Machine-learning estimates (not simulated directly)

compound  symmetry  functional  remark  ω$_{max}$(Γ) [1/cm]
Pt$_{2}$CuBe  Fm$\bar{3}$m  ML-r²SCAN  without LO-TO splitting  378
NaAuMn$_{2}$O$_{4}$  P$\bar{6}$m2  ML-r²SCAN  without LO-TO splitting  653
NbIBrClO  C2  ML-r²SCAN  without LO-TO splitting  663
Cs$_{2}$KAu$_{3}$Bi$_{2}$  P2/m  ML-r2SCAN+rVV10  without LO-TO splitting  173